Estimates, from a fitted model

# ML-estimated static relative permittivity
MnNiO2 | 15.2
SrHf0.3Ti0.7O3 | 133
LaDyO3 | 27.6
Ba2Tb0.9La0.1NbCe0.018O6.036 | 42.2
Sr2CaMn2O7 (space group P-421m) | 22.1
LaMn2O5 | 20.6
Mn0.02Ti0.23Zr0.25Hf0.25Sn0.25O2 | 27.3
KAlBV2HO9 | 8.0